ML-DFT (r2SCAN) predicts that Zn2OF2 (Ibam) has a conduction-band effective mass of 0.37 m0.

ML-r2SCAN with HSE06 band edges predicts that fluorine on the oxygen site (F_O) in PtP2O6 (Pmna) (in the growth that favours it most) (remark: further charges may be stable) has a defect formation energy E^f for a mid-gap Fermi level of 1.94 eV.

ML-r2SCAN+rVV10 gives the FeB-type hafnium monosilicide (210)–AgMg(110) interface (remark: this method failed a lab check) an ideal work of separation of 2.04 J/m^2.

ML-DFT (r2SCAN) gives PdInSb (Cmce) a ΔE_f of -0.37 eV atom⁻¹.